ML-r²SCAN+rVV10 gives a (1 2 1) slab of NbK3Te4 [Pnma, #62] a surface energy γ of 0.28 J m⁻².
ML-r²SCAN and r²SCAN+rVV10 predicts that GeSi2Se6 [C222, #21] has a static dielectric constant κ of 8.5.